Surrogate-model predictions

Formula & Space group & Case & Functional & Result \\
\hline
4H-SiC & - & Be–Pt defect pair (Be(Si)–Pt(C)) & estimated HSE06 & binding energy (energy cost of separating the pair) for (Be(Si)-Pt(C))^{×} formed from Be(Si)′ + Pt(C)^{•} 3.48 eV \\
GaN & - & Re–Y defect pair (Re(Ga)–Y(Ga)) & estimated HSE06 & binding energy (energy cost of separating the pair) for (Re(Ga)-Y(Ga))^{•••} formed from Re(Ga)^{•••} + Y(Ga)^{×} 0.07 eV \\
monoclinic HfO2 & - & Sc–N defect pair (Sc(Hf)–N(i)) & estimated HSE06 & binding energy (energy cost of separating the pair) for (Sc(Hf)-N(i))^{•} formed from Sc(Hf)′ + N(i)^{••} 0.93 eV \\
alpha-quartz SiO2 & P3221 & defect pair of Sr at the Si position and a vanadium interstitial & ML-predicted HSE06 & binding energy (energy cost of separating the pair) for (Sr(Si)-vanadium(i))^{••} formed from Sr(Si)^{×} + vanadium(i)^{••} 2.24 eV \\
Si & - & N–Cu defect pair (N(Si)–Cu(i)) & estimated HSE06 & binding energy (energy cost of separating the pair) for n-type limit, EF = Ec 1.4 eV \\
alpha-Al2O3 & - & Se–Ti defect pair (Se(O)–Ti(Al)) & ML-HSE06 & binding energy (energy cost of separating the pair) for (Se(O)-Ti(Al))^{•} formed from Se(O)^{×} + Ti(Al)^{•} 0.41 eV \\